Mg1 O8 P2 Sn1 (space group No. 12) by ML-r²SCAN + spin-orbit coupling → r2SCAN gap with SOC 3.74 eV
K3 O4 Rb1 Th1 (space group No. 88) by ML-r²SCAN + spin-orbit coupling → r2SCAN gap with SOC 2.39 eV
LaAs5O14 (space group P21/c) by ML-r²SCAN + spin-orbit coupling → r2SCAN gap with SOC 3.20 eV
Br15 C14 Cd1 Cl2 N3 (space group No. 2) by ML-r²SCAN + spin-orbit coupling → r2SCAN gap with SOC 2.80 eV
paralaurionite (Pb(OH)Cl) by ML-r²SCAN + spin-orbit coupling → r2SCAN gap with SOC 2.97 eV
Bi1 Ga1 O2 Se1 (space group No. 99) by ML-r²SCAN + spin-orbit coupling → r2SCAN gap with SOC 1.08 eV
Br3 In1 Rb2 (space group No. 15) by ML-r²SCAN + spin-orbit coupling → r2SCAN gap with SOC 3.20 eV
Ag1 H2 O9 Sb3 (space group No. 8) by ML-r²SCAN + spin-orbit coupling → r2SCAN gap with SOC 0.56 eV
F1 Mo1 Na1 O3 (space group No. 14) by ML-r²SCAN + spin-orbit coupling → r2SCAN gap with SOC 3.85 eV
C$_{12}$H$_{10}$Cl$_{2}$P$_{2}$O$_{6}$ (space group No. 2) by ML-r²SCAN + spin-orbit coupling → r2SCAN gap with SOC 3.63 eV
Cl7 Ge2 Na1 Rb2 (space group No. 12) by ML-r²SCAN + spin-orbit coupling → r2SCAN gap with SOC 2.34 eV
Ag1 Sr1 Te3 Y1 (space group No. 11) by ML-r²SCAN + spin-orbit coupling → r2SCAN gap with SOC 0.77 eV
Ac2 O5 Ti1 (space group No. 14) by ML-r²SCAN + spin-orbit coupling → r2SCAN gap with SOC 4.37 eV
As1 C1 Ca1 (space group No. 9) by ML-r²SCAN + spin-orbit coupling → r2SCAN gap with SOC 0.63 eV
Cd3 Cl3 P1 (space group No. 164) by ML-r²SCAN + spin-orbit coupling → r2SCAN gap with SOC 2.43 eV
Ge2 S6 Sn1 Sr1 (space group No. 15) by ML-r²SCAN + spin-orbit coupling → r2SCAN gap with SOC 1.53 eV